# ML estimates for possibly hypothetical materials (not calculations)

- Si9H15NO4 (P-1): ML-r2SCAN+rVV10 effective hole mass 4.7 mₑ
- Br6NaRb2Ru (#12): ML-r2SCAN+rVV10 effective hole mass 6.6 mₑ
- Br2H6N2Zn (#62): ML-r2SCAN+rVV10 effective hole mass 2.10 mₑ
- B5Be2H3O11 (#5): ML-DFT (r2SCAN) effective hole mass 5.0 mₑ
- AcI10La3Te (#156): ML-HSE06 with spin-orbit coupling where it matters, averaged at 300 K, over all directions average hole effective mass (HSE06) 1.72 mₑ
- AlCo2O7Sr2Y (#46): ML-r2SCAN+U effective hole mass 1.85 mₑ
- Br11CdCsLa2Rh (#149): ML-r2SCAN+rVV10 effective hole mass 15.8 mₑ
- ordered CaTa0.125Nb0.875O4 (#1): ML-DFT (r2SCAN) effective hole mass 9.8 mₑ
- O14Sc4SnTi3 (#160): ML-DFT (r2SCAN) effective hole mass 2.07 mₑ
- Au2CaF8 (#14): ML-r2SCAN+U effective hole mass 7.3 mₑ
- Sc2H9AuC12NCl5 (#2): ML-r2SCAN+rVV10 effective hole mass 3.03 mₑ
- Al2In2Cu4TeSeS6 (P1): ML-r2SCAN+rVV10 effective hole mass 1.22 mₑ
- BeO4Sr3 (#167): ML-DFT (r2SCAN) effective hole mass 2.51 mₑ
- NiS2O5 (C2/c): ML-r2SCAN+U effective hole mass 3.8 mₑ
- CaCdCl5Rb (#15): ML-r2SCAN+rVV10 effective hole mass 5.4 mₑ
- C8H20N14Cu (P-1): ML-r2SCAN+rVV10 effective hole mass 16.2 mₑ
- CuLiLu2Se4 (#160): ML-r2SCAN+rVV10 effective hole mass 0.72 mₑ
- HPRbSe3 (#12): ML-r2SCAN+rVV10 effective hole mass 0.96 mₑ
- Ba5Ga2O10Tc (#1): ML-r2SCAN+rVV10, averaged at 300 K ⟨m_h*⟩ 16.3 mₑ
- CsRb2I2Cl (Cmcm): ML-r2SCAN+rVV10 effective hole mass 3.4 mₑ
- PdRb2STe (#44): ML-DFT (r2SCAN) effective hole mass 1.10 mₑ
- O8PtRuS2 (#12): ML-DFT (r2SCAN) effective hole mass 3.9 mₑ
- BOPSr (#14): ML-DFT (r2SCAN) effective hole mass 0.85 mₑ
- InNa2S4Sb (#10): ML-DFT (r2SCAN) effective hole mass 0.73 mₑ